These calculated values have been blurred a little, so none is exact

{"compound": "MgO", "space_group": "Fm-3m", "system": "C on the O site paired with a O vacancy with charge -2, rock-salt", "method": "approximate r2SCAN", "migration energy (in all three dimensions) [eV]": 4.57}